Estimates for ideal, clean interfaces

crystal, method, remark, work of separation [J/m²]
Zn(0001) on KCl(110) (rock salt structure), surrogate r2SCAN+rVV10, this method failed a lab check: a work of adhesion's change between two substrates, 0.4
Ir3Si4(100) (Pnma)/GeO2(110) (P42/mnm) stack, surrogate r2SCAN+rVV10, this method failed a lab check: work of separation, 1.8
ScSi(010) (Cmcm)/GaP(100) (F-43m) stack, surrogate r2SCAN+rVV10, this method failed a lab check: work of separation, 2.1
film of Ru(0001) on Sr2TiO4(001), surrogate r2SCAN+rVV10, this method failed a lab check: a work of adhesion's change between two substrates, 1